Crystal, Theory, Remark, Electron barrier [eV]
1L-MoSe₂/a-Ti₀.₉Mg₀.₁O₁.₉ interface, ML-r²SCAN with hybrid band edges, a learned potential made the glass; this method failed a lab check, 0.17
GaN/a-Y₀.₈Ta₀.₂O₁.₇ interface, ML-r²SCAN with hybrid band edges, a learned potential made the glass; this method failed a lab check, 1.55
4H-SiC/a-Pr₀.₇Ga₀.₃O₁.₅ interface, ML-r²SCAN with hybrid band edges, a learned potential made the glass; this method failed a lab check; 4f levels left out, -0.02
4H-SiC/a-B₀.₇Mg₀.₃O₁.₃₅ interface, ML-r²SCAN with hybrid band edges, a learned potential made the glass; this method failed a lab check, 2.36
1L-WSe₂/a-Al₀.₈Hf₀.₂O₀.₉₇N₀.₄₂ interface, ML-r²SCAN with hybrid band edges, a learned potential made the glass; this method failed a lab check, 1.29
1L-MoS₂/a-AlO₁.₀₉N₀.₂₇ interface, ML-r²SCAN with hybrid band edges, a learned potential made the glass; this method failed a lab check, 2.02
GaN/a-Ta₀.₆P₀.₄O₂.₅ interface, ML-r²SCAN with hybrid band edges, a learned potential made the glass; this method failed a lab check, 1.85
InGaAs₂/a-Nb₀.₉Al₀.₁O₂.₄ interface, ML-r²SCAN with hybrid band edges, a learned potential made the glass; this method failed a lab check, 1.47